crystal & space group & method & ordinary index n$_{o}$ at 589 nm (E ⊥ c) \\
\hline
NaAgTiF6 & P312 & ML-r2SCAN shifted to the HSE06 gap & 1.6 \\
sodium calcium ytterbium antimonide (Na$_{2}$CaYbSb$_{2}$) & P$\bar{4}$m2, #115 & ML-r2SCAN+rVV10 shifted to the HSE06 gap & 2.8 \\
LaMgGeBr & R-3m & ML-r2SCAN+rVV10 shifted to the HSE06 gap & 4.0 \\
Ca$_{3}$Sr$_{3}$Na$_{2}$I$_{12}$F$_{8}$ & R$\bar{3}$m, #166 & ML-r2SCAN shifted to the HSE06 gap & 2.0 \\
lithium vanadium fluoride (LiVF$_{6}$) & P4$_{2}$/mcm, #132 & ML-r2SCAN shifted to the HSE06 gap & 1.8 \\
lithium scandium hafnium selenide (Li$_{3}$Sc$_{3}$HfSe$_{8}$) & R$\bar{3}$m, #166 & ML-r2SCAN shifted to the HSE06 gap & 3.2 \\
cesium platinum sulfide (Cs$_{4}$PtS) & P4/mmm, #123 & ML-r2SCAN shifted to the HSE06 gap+SOC & 2.3 \\
Cs$_{4}$PtSn$_{2}$ intermetallic & R$\bar{3}$m, #166 & ML-r2SCAN+rVV10 shifted to the HSE06 gap & 3.1 \\
Mn$_{2}$Tm$_{2}$O$_{3}$Se$_{2}$ & I4/mmm, #139 & ML-r2SCAN shifted to the HSE06 gap & 2.6 \\
NiTiTeO6 & R3 & ML-r2SCAN shifted to the HSE06 gap & 2.2 \\
sodium rubidium neptunium oxide (Na$_{2}$RbNp$_{3}$O$_{12}$) & R$\bar{3}$m, #166 & ML-r2SCAN shifted to the HSE06 gap+SOC & 2.3 \\
Li3GdAs2 & P-3m1 & ML-r2SCAN shifted to the HSE06 gap & 4.0 \\
BaAl9VCr3MoO24 & P-31c & ML-r2SCAN shifted to the HSE06 gap & 2.0 \\
thallium ruthenium fluoride (TlRuF$_{6}$) & R$\bar{3}$m, #166 & ML-r2SCAN shifted to the HSE06 gap & 1.9 \\
cesium rubidium thallium telluride (CsRbTl$_{2}$Te$_{2}$) & P$\bar{3}$m1, #164 & ML-r2SCAN+rVV10 shifted to the HSE06 gap & 3.6 \\
scandium bismuth oxide (ScBiO$_{3}$) & R$\bar{3}$, #148 & ML-r2SCAN+U shifted to the HSE06 gap & 2.3 \\
In$_{2}$Tl$_{2}$TeO$_{5}$ & I4, #79 & ML-r2SCAN+rVV10 shifted to the HSE06 gap & 2.6 \\
Cu$_{2}$BaCs$_{14}$Br$_{6}$O$_{8}$ & I4/mmm, #139 & ML-r2SCAN+rVV10 shifted to the HSE06 gap & 1.8 \\
thulium titanium oxide (TmTi$_{2}$O$_{6}$) & P4$_{2}$nm, #102 & ML-r2SCAN+U shifted to the HSE06 gap & 2.4 \\
calcium copper nitride (Ca$_{5}$Cu$_{2}$N$_{4}$) & P4/ncc, #130 & ML-r2SCAN shifted to the HSE06 gap & 2.8 \\
Na$_{2}$SrP$_{4}$O$_{12}$ & P4/nbm, #125 & ML-r2SCAN shifted to the HSE06 gap & 1.6 \\
magnesium tin selenide (MgSn$_{4}$Se$_{5}$) & I4/mmm, #139 & ML-r2SCAN+rVV10 shifted to the HSE06 gap & 4.5 \\
SiSeO & P$\bar{3}$m1, #164 & ML-r2SCAN+rVV10 shifted to the HSE06 gap & 2.2 \\
Ba3Ra2Yb8Zn4O21 & I4/m & ML-r2SCAN shifted to the HSE06 gap & 1.9 \\
Cs3Ge(NO3)F6 & P63/mmc & ML-r2SCAN shifted to the HSE06 gap & 1.5 \\
actinium magnesium hydride (AcMg$_{2}$H$_{7}$) & P4$_{1}$2$_{1}$2, #92 & ML-r2SCAN shifted to the HSE06 gap & 2.3 \\
AsV$_{3}$O$_{10}$ & P$\bar{4}$m2, #115 & ML-r2SCAN+rVV10 shifted to the HSE06 gap & 2.4 \\
NaCd2InS4 & R32 & ML-r2SCAN+rVV10 shifted to the HSE06 gap & 2.4 \\
Rb2SiTe3O12 & R-3m & ML-r2SCAN shifted to the HSE06 gap & 1.8 \\
AcCrP$_{2}$O$_{8}$ & P$\bar{3}$, #147 & ML-r2SCAN+U shifted to the HSE06 gap & 1.8 \\
In$_{4}$C$_{4}$PH$_{12}$F$_{13}$ & R3m, #160 & ML-r2SCAN shifted to the HSE06 gap+SOC & 1.8 \\
LaHBr$_{2}$ & R3m, #160 & ML-r2SCAN+rVV10 shifted to the HSE06 gap & 2.1 \\